Machine-learning estimates, not calculations

Compound & Theory & Remark & W_sep [J m-2] \\
\hline
cubic trivanadium silicide (100)/tetragonal titanium hydride (112) interface & surrogate r2SCAN+rVV10 & - & 4 \\
rhombohedral nickel carbide (10-14)/tetragonal palladium sulfide (101) interface & surrogate r2SCAN+rVV10 & this method failed a lab check: work of separation & 2.9 \\
monoclinic Nb6C5(11-1)/delafossite PtCoO2(01-12) interface & surrogate r2SCAN+rVV10 & - & 3.1 \\
FeB-type zirconium monogermanide (001)/MAX-phase Ti2AlN(0001) interface & surrogate r2SCAN+rVV10 & - & 3.8 \\
molybdenum mononitride (0001) covered by rhodium(111) & surrogate r2SCAN+rVV10 & this method has passed no lab check, and failed one on pairs that react & 3.5 \\
cubic Laves phase HfMo2(111)/tetragonal yttrium disilicide (001) interface & surrogate r2SCAN+rVV10 & - & 4.3 \\
P63/mmc V2AlC(0001) on Pnma TlAgTe(001) & surrogate r2SCAN+rVV10 & this method failed a lab check: work of separation & 2.3 \\
cubic lanthanum tristannide (100)/β-WP2(010) interface & surrogate r2SCAN+rVV10 & - & 1.6 \\